{"formula": "DyNaS2", "sg": "R-3m, no. 166", "xc": "ML-r2SCAN+rVV10 and r2SCAN", "m* (hole polaron) [m_0]": 1.51}
{"formula": "HfNi2Si", "sg": "P3, no. 143", "xc": "ML-r2SCAN meta-GGA", "reflectivity (650 nm) [%]": 49.3}
{"formula": "Sr2Au3Si", "sg": "Pmm2", "xc": "ML-r2SCAN meta-GGA", "mean sound speed [km/s]": 1.88}
{"formula": "Cu6Pd15Au14", "sg": "C222", "xc": "ML-r2SCAN meta-GGA", "remark": "probably metallic, and in good metals electrons carry most of the heat", "theoretical minimum κ_L [W/(m·K)]": 0.656}
{"formula": "K5Sn2H15C3", "sg": "P2_1/c, no. 14", "xc": "ML-r2SCAN with spin–orbit coupling", "k-linear spin-splitting coefficient of the valence band [eV Å]": 0.0000}
{"formula": "amorphous Fe55B26P19", "xc": "ML-r2SCAN meta-GGA", "remark": "a learned potential made the glass", "mean bond length [Å]": 2.371}
{"formula": "GaGd2Ge", "sg": "C2/m, no. 12", "xc": "ML-r2SCAN meta-GGA", "remark": "probably metallic, and in good metals electrons carry most of the heat", "theoretical minimum κ_L [W/(m·K)]": 0.625}
{"formula": "Sm3ScN4", "sg": "R-3m", "case": "(01-111) surface", "xc": "ML-r2SCAN meta-GGA", "remark": "4f levels left out", "predicted E_g(surface) [eV]": 0.28}
{"formula": "Ag2Rh2La3Ge4", "sg": "Immm, no. 71", "xc": "ML-r2SCAN meta-GGA", "bulk resistivity times mean free path along the axis where the product is largest [×10⁻¹⁶ Ω m²]": 25.9}
{"formula": "LiBeH3", "sg": "P-1", "xc": "ML-r2SCAN shifted to the HSE06 gap", "refractive index at a wavelength of 589 nm": 1.76}
{"formula": "Mg2MnNb2O8", "sg": "P2_1/c, no. 14", "xc": "ML-r2SCAN+U and HSE06", "refractive index anisotropy (Δn)": 0.085}
{"formula": "La4YScNi18", "sg": "P4/mmm", "xc": "ML-r2SCAN meta-GGA", "charge-current spin polarization P_j [%]": 7}
{"formula": "K2S", "sg": "Ccce, no. 68", "xc": "ML-r2SCAN meta-GGA", "E_g (r2SCAN, no SOC) [eV]": 2.79}
{"formula": "C15H14O2", "sg": "P-1, no. 2", "xc": "ML-r2SCAN+rVV10 shifted to the HSE06 gap", "birefringence in the long-wavelength limit": 0.36}
{"formula": "Fm-3m Pt(100) on P-3m1 CaMg2As2(0001)", "xc": "ML-r2SCAN+rVV10", "interfacial dipole [eV]": 2.75}
{"formula": "InNaI2", "sg": "Amm2, no. 38", "xc": "ML-r2SCAN+rVV10", "predicted energy gap including spin-orbit interaction [eV]": 1.26}
{"formula": "cubic carbon (100) with a monoclinic arsenic triselenide (010) overlayer", "xc": "ML-r2SCAN+rVV10", "shortest film–substrate distance [Å]": 1.91}
{"formula": "ScRh4Sn6", "sg": "I-42m", "xc": "ML-r2SCAN meta-GGA", "L* (CIELAB colour)": 75.5}
{"formula": "BiPSeS3", "sg": "P1, no. 1", "xc": "ML-r2SCAN meta-GGA", "m* (hole polaron) [m_0]": 2.03}
{"formula": "Mo7CrSr24O48", "sg": "Fm-3m, no. 225", "xc": "ML-HSE06 hybrid DFT", "volume per atom [Å³ per atom]": 15.7}
{"formula": "Ni2YMgSb2", "sg": "I-42d, no. 122", "xc": "ML-r2SCAN meta-GGA", "atomization energy per atom [eV per atom]": 4.06}
{"formula": "Hf2Zn2Mg", "sg": "Cmmm", "xc": "ML-r2SCAN meta-GGA", "Poisson ratio": 0.268}
{"formula": "LaGaSe2", "sg": "R-3m", "case": "neutral Se vacancy", "xc": "ML-r2SCAN meta-GGA", "change in total cell magnetization due to one vacancy [Bohr magnetons]": 0.002}
{"formula": "WBaSe4", "sg": "Pm, no. 6", "xc": "ML-r2SCAN+rVV10", "formation energy with SOC [eV per atom]": -1.01}